Surrogate-model predictions

## monoclinic HfO2 (P21/c), P on O's site next to interstitial N
ML-HSE06 results
remark: shallow levels aren't counted
transition level above valence band (+6/+4): 1.26 eV

## C1 Si1 (P6_3mc), vacancy-mediated K diffusion on the Si sublattice, 4H, +1 charge state
estimated r²SCAN results
migration barrier: 4.59 eV

## Al1 As1, diffusion of interstitial O, -2 charge state
ML-estimated r²SCAN results
migration barrier: 2.07 eV

## CuAu-I ordered InGaAs2, La–Co complex (La_Ga–Co_i), an ordered alloy
estimated HSE06 results
remark: shallow levels aren't counted
transition level above valence band (+2/+1): 0.04 eV

## C (Fd-3m), diffusion of interstitial Cd, diamond-cubic, neutral
ML-predicted HSE06 results
migration barrier: 4.36 eV

## Hf1 O4 Zr1 (Pc), Fe–K complex (Fe_Zr–K_Hf), an ordered alloy
ML-HSE06 results
binding energy (positive if they attract) (Fe_Zr(-1) + K_Hf(-1) → Fe_Zr–K_Hf(-2)): 0.69 eV

## ZnS (F-43m), F migration by the interstitial mechanism, zinc-blende, charge +1
ML-HSE06 results
migration barrier: 1.75 eV

## Se1 Zn1, diffusion of interstitial Hf, +2 charge state
estimated HSE06 results
migration barrier: 1.53 eV

## Ca1 F2 (Fm-3m), O–S complex (O_F–S_F)
surrogate HSE06 results
binding energy (positive if they attract) (O_F(-1) + S_F(-1) → O_F–S_F(-2)): -0.05 eV

## diamond-cubic Ge (Fd-3m), Cr on Ge's site next to interstitial O
ML-estimated HSE06 results
binding energy (positive if they attract) (between neutral defects): 0.38 eV

## α-quartz GeO2 (P3_121), Mo–Y complex (Mo_Ge–Y_Ge)
surrogate HSE06 results
remark: shallow levels aren't counted
transition level above valence band (+2/+1): 0.68 eV

## bixbyite In2O3 (Ia-3), P–Re complex (P_In–Re_In)
surrogate HSE06 results
binding energy (positive if they attract) (P_In(+2) + Re_In(+2) → P_In–Re_In(+4)): -0.51 eV

## Si, Nb–Pt complex (Nb_Si–Pt_Si)
ML-estimated HSE06 results
remark: shallow levels aren't counted
transition level above valence band (0/-1): 0.87 eV

## hexagonal BN, Cd–Mg complex (Cd_B–Mg_B)
ML-predicted HSE06 results
binding energy (positive if they attract) (between neutral defects): 1.39 eV

## zinc-blende CdTe (F-43m), Y on Cd's site next to interstitial Mn
ML-predicted HSE06 results
binding energy (positive if they attract) (Fermi level at mid-gap): -0.15 eV

## In1 P1, defect pair of a Ta dopant on an In site and a vanadium interstitial defect
ML-HSE06 results
binding energy (positive if they attract) (between neutral defects): 0.8 eV

## 2H-MoS2 (P63/mmc), Ta on Mo's site next to interstitial Mn
estimated HSE06 results
binding energy (positive if they attract) (Ta_Mo(-1) + Mn_i(+1) → Ta_Mo–Mn_i(0)): 0.62 eV

## cubic BAs, Y–Li complex (Y_B–Li_i)
ML-predicted HSE06 results
binding energy (positive if they attract) (Y_B(0) + Li_i(+1) → Y_B–Li_i(+1)): 0.43 eV

## wurtzite GaN (P63mc), La on Ga's site next to Na on Ga's site
estimated HSE06 results
binding energy (positive if they attract) (between neutral defects): 0.52 eV

## N2 O1 Si2 (Cmc2_1), diffusion of interstitial Co, orthorhombic, +3 charge state
ML-estimated r²SCAN results
migration barrier: 0.69 eV

## bromellite (BeO), Li–Si complex (Li_Be–Si_Be)
ML-HSE06 results
binding energy (positive if they attract) (Li_Be(-1) + Si_Be(+2) → Li_Be–Si_Be(+1)): 1.3 eV

## monoclinic Ga2O3, Hf–P complex (Hf_Ga–P_O)
ML-predicted HSE06 results
binding energy (positive if they attract) (Hf_Ga(+1) + P_O(+5) → Hf_Ga–P_O(+6)): -1.9 eV

## zinc-blende SiGe (F-43m), Bi on Ge's site next to Bi on Si's site, an ordered alloy
surrogate HSE06 results
remark: shallow levels aren't counted
transition level above valence band (+2/0): 0.59 eV

## β-Si3N4 (P6_3/m), Re–vacancy complex (Re_Si–V_Si)
estimated HSE06 results
binding energy (positive if they attract) (Fermi level at the valence band's top): 0.88 eV